Estimated by a model fitted to DFT

monoclinic HfO2, substitutional Cd on the Hf sublattice paired with a Nb_Hf substitution by ML-predicted HSE06 (remark: shallow levels aren't counted) => transition level above valence band (+1/0) 0.86 eV
4H-SiC (P63mc), Hf on the Si site paired with the Si vacancy by estimated HSE06 (remark: shallow levels aren't counted) => energy of the -2/-3 transition above the valence band top 2.6 eV